Machine-learning estimates, not calculations

* NbGa<sub>3</sub> (112) (I4/mmm)/lanthanum tantalate (100) (P2<sub>1</sub>/c): ML-estimated r2SCAN+rVV10 (remark: this method failed a lab check: work of separation) work of separation 0.92 J m⁻²
* strontium stannate (001) (Pnma)/silver sulfate (011) (Fddd): ML-estimated r2SCAN+rVV10 work of separation 1.33 J m⁻²
* ruthenium aluminide (110)–TaN-terminated ε-TaN-structured tantalum nitride (0001) interface: ML-estimated r2SCAN+rVV10 (remark: this method has passed no lab check, and failed one on pairs that react) work of separation 2.77 J m⁻²
* R-3m B13C2(0001) on Fd-3m LaRu2(111): ML-estimated r2SCAN+rVV10 work of separation 4.82 J m⁻²
* Zr<sub>5</sub>Te<sub>6</sub> (10-11) (P-3m1)/erbium antimonide (100) (Fm-3m): ML-estimated r2SCAN+rVV10 work of separation 0.65 J m⁻²
* P63mc Ru7B3(0001) on P-3m1 CaI2(0001): ML-estimated r2SCAN+rVV10 (remark: this method failed a lab check: work of separation) work of separation 0.61 J m⁻²
* Fd-3m Pd13Te3(100) on P42/mnm IrO2(110): ML-estimated r2SCAN+rVV10 work of separation 2.38 J m⁻²
* Ti<sub>2</sub>AlC (0001) (P6<sub>3</sub>/mmc)/bismuth telluride (0001) (R-3m): ML-estimated r2SCAN+rVV10 (remark: this method failed a lab check: work of separation) work of separation 2.63 J m⁻²
* Pm-3m PdCu3(100) on C2/m Hf2Te(001): ML-estimated r2SCAN+rVV10 work of separation 2.14 J m⁻²
* platinum silicide (101) (Pnma)/palladium monosilicide (011) (Pnma): ML-estimated r2SCAN+rVV10 work of separation 2.33 J m⁻²
* silver (001)–Sn-terminated titanium tin carbide (0001) interface: ML-estimated r2SCAN+rVV10 (remark: this method has passed no lab check, and failed one on pairs that react) work of separation 1.85 J m⁻²
* Hf<sub>3</sub>Si<sub>2</sub> (110) (P4/mbm)/CuAu<sub>3</sub> (100) (Pm-3m): ML-estimated r2SCAN+rVV10 work of separation 4.16 J m⁻²
* C2/c CaAl4O7(11-1) on Pmc21 ScAlN2(010) [wurtzite (10-10)]: ML-estimated r2SCAN+rVV10 work of separation 1.99 J m⁻²
* Fm-3m AgBr(100) on P42/mnm MgTa2O6(100): ML-estimated r2SCAN+rVV10 work of separation 0.43 J m⁻²
* Cu<sub>3</sub>Au (111) (Pm-3m)/germanium difluoride (101) (P2<sub>1</sub>2<sub>1</sub>2<sub>1</sub>): ML-estimated r2SCAN+rVV10 (remark: this method failed a lab check: work of separation) work of separation 0.69 J m⁻²
* calcium (001)–diniobium carbide (01−12) interface: ML-estimated r2SCAN+rVV10 (remark: this method has passed no lab check, and failed one on pairs that react) work of separation 1.94 J m⁻²
* P63mc ZnO(10-10) on I41/a SrMoO4(101): ML-estimated r2SCAN+rVV10 work of separation 0.85 J m⁻²
* indium (001) (I4/mmm)/diiron boride (001) (I4/mcm): ML-estimated r2SCAN+rVV10 work of separation 2.47 J m⁻²
* Fm-3m AcH2(111) on I41md TaAs(001): ML-estimated r2SCAN+rVV10 work of separation 2.72 J m⁻²
* Pt<sub>3</sub>Sn (111)–sodium tantalate (001) interface: ML-estimated r2SCAN+rVV10 (remark: this method failed a lab check: a work of adhesion's change between two substrates) work of separation 0.84 J m⁻²
* I-4 ZnGa2Te4(100) on P-43m Cu3TaTe4(100): ML-estimated r2SCAN+rVV10 work of separation 0.44 J m⁻²
* aluminum (111) (Fm-3m)/Sr<sub>2</sub>Sn (100) (Pnma): ML-estimated r2SCAN+rVV10 (remark: this method failed a lab check: work of separation) work of separation 1.09 J m⁻²
* CaAg (010) (Cmcm)/Li<sub>2</sub>AgSb (110) (F-43m): ML-estimated r2SCAN+rVV10 (remark: this method failed a lab check: work of separation) work of separation 1.13 J m⁻²
* dimolybdenum carbide (101) (Pbcn)/iron (110) (Im-3m): ML-estimated r2SCAN+rVV10 work of separation 4.23 J m⁻²
* Fm-3m Li2Se(110) on I4/mmm Ba2SnO4(001): ML-estimated r2SCAN+rVV10 work of separation 0.75 J m⁻²
* tantalum (110)–cadmium fluoride (110) interface: ML-estimated r2SCAN+rVV10 (remark: this method failed a lab check: a work of adhesion's change between two substrates) work of separation 2.68 J m⁻²
* rhenium (0001)–ditungsten carbide (111) interface: ML-estimated r2SCAN+rVV10 (remark: this method has passed no lab check, and failed one on pairs that react) work of separation 4.44 J m⁻²
* gallium oxide (0001) (R-3c)/erbium oxyselenide (0001) (P-3m1): ML-estimated r2SCAN+rVV10 work of separation 1.17 J m⁻²
* SrCu<sub>2</sub>O<sub>2</sub> (100) (I4<sub>1</sub>/amd)/MgO<sub>2</sub>H<sub>2</sub> (0001) (P-3m1): ML-estimated r2SCAN+rVV10 work of separation 0.62 J m⁻²
* YNi<sub>2</sub> (110) (Fd-3m)/neodymium monoselenide (100) (Fm-3m): ML-estimated r2SCAN+rVV10 work of separation 2.03 J m⁻²
* titanium disilicide (010) (Cmcm)/Co<sub>2</sub>MnAl (100) (Fm-3m): ML-estimated r2SCAN+rVV10 work of separation 4.13 J m⁻²
* tantalum disilicide (0001) (P6<sub>4</sub>22)/thorium mononitride (111) (Fm-3m): ML-estimated r2SCAN+rVV10 work of separation 3.4 J m⁻²